Approximate values from a learned model:

With ML-r2SCAN+rVV10, we obtain for Sc14Cu12Te16F29 (Imm2) an elastic constant (C13) of 35 GPa.
With ML-DFT (r2SCAN), we obtain for CsSm(CO3)2 (P-1, #2) an elastic constant (C13) of 34 GPa.
With ML-r2SCAN+U, we obtain for SrMg(CO3)2 (P-1) an elastic constant (C13) of 57 GPa.
With ML-DFT (r2SCAN), we obtain for ScCoAs3O9 (Pbca, #61) an elastic constant (C13) of 59 GPa.
Calculations on CoNiIr4Ru2 (P1, #1) with ML-DFT (r2SCAN) yield an elastic constant (C13) of 187 GPa.
Calculations on Y5OsGa4 (P4/mmm, #123) with ML-DFT (r2SCAN) yield an elastic constant (C13) of 65 GPa.
With ML-DFT (r2SCAN), we obtain for Ni2Zn3 (Fdd2, #43) an elastic constant (C13) of 98 GPa.
Calculations on Ru3Os2PtIn3 (P-62m, #189) with ML-DFT (r2SCAN) yield an elastic constant (C13) of 158 GPa.
With ML-DFT (r2SCAN), we obtain for Yb3Cu6Co5 (Immm, #71) an elastic constant (C13) of 77 GPa.
Calculations on PaCr4C2N2 (I4/m) with ML-DFT (r2SCAN) yield an elastic constant (C13) of 117 GPa.
With ML-r2SCAN+U, we obtain for Cu5V2O8 (P-4, #81) an elastic constant (C13) of 63 GPa.
Calculations on Ag2GeS3 (Amm2, #38) with ML-DFT (r2SCAN) yield an elastic constant (C13) of 44 GPa.